These notes report only estimates from a machine-learned model of what the named methods would give, not calculations or measurements. Some random noise has been added.

Applied to the dopant-decorated vacancy N3V in Ge with an extra Co atom between lattice sites attached, ML-predicted HSE gives the trap binding energy (last interstitial only, all species neutral, positive if trapped) as about 1.48 eV.
Q: What is the ML-predicted r²SCAN segregation energy (dopant energy at the best interface site minus that inside the semiconductor) for interstitial vanadium where Tm meets SiGe (001) (remark: an idealized interface)? A: about -1.7 eV.
According to ML-predicted r²SCAN, the solute segregation energy (energy with the dopant at its preferred interface site less that with it in the semiconductor) for P occupying one Si site at the Si (111) face beneath a layer of Ag3Sb (remark: an idealized interface) equals -0.65 eV.
We report the ML-predicted HSE binding energy of the complex for neutral pair from neutral constituents (positive = bound) for Sb on N's site next to interstitial Ag in h-BN (P63/mmc) as 0.9 eV.
For reference, the ML-predicted r²SCAN interfacial dopant segregation energy for C at a site normally held by Si sitting between the a-ZrO1.71N0.19 film and the SiGe3 (001) surface (remark: an idealized interface; a learned potential made the glass) is -0.7 eV.
In ML-predicted r²SCAN, the best-site segregation energy (interface minus semiconductor interior) associated with Sn occupying one Si site sitting between the Pd2Ge film and the SiGe (001) surface (remark: an idealized interface) is about -0.3 eV.
Note that the ML-predicted HSE binding energy Eb (positive means attraction) for neutral pair from neutral constituents for a substitutional Fe impurity at the Hf site adjacent to S in an interstitial position in ferroelectric orthorhombic HfO₂ is 4.23 eV.
Note on the Ru (0001)/B-terminated aluminium diboride-type ZrB2 (0001) interface with O at 0.77 monolayer coverage (remark: this method has passed no lab check, and failed one on pairs that react): work of separation (relaxed, with the impurity staying on whichever surface gives the lower energy) with ML-predicted r2SCAN+rVV10 is about 1.4 J m-2.
Method: ML-predicted r²SCAN; property: interface segregation energy; structure: interstitial B at the boundary between Si (001) and a film of TaSn2 (remark: an idealized interface); value: -3.0 eV.
Note on Cu_i-Pd_Ge in Ge: binding energy Eb (positive means attraction) for neutral defects with ML-predicted HSE is about 1.67 eV.
The value we adopt for the ML-predicted HSE association energy (neutral defects, positive means attraction) of an oxygen-for-silicon substitution adjacent to a cobalt-for-silicon substitution (OSi–CoSi) in zinc-blende SiGe (F-43m, cubic, an ordered alloy) is about 1.32 eV.
